These calculated values have been blurred a little, so none is exact

h-BN (P6<sub>3</sub>/mmc, #194), C<sub>B</sub>-C<sub>B</sub> pair by approximate HSE06 hybrid DFT → binding energy (positive if they attract) (C_B(0) + C_B(+1) → C_B–C_B(+1)) 0.32 eV